Output of a DFT surrogate (not simulated directly)

Formula	Space group	Theory	Stiffness coefficient c12 [GPa]
Li2LaDyS4	P-1	ML-r2SCAN	31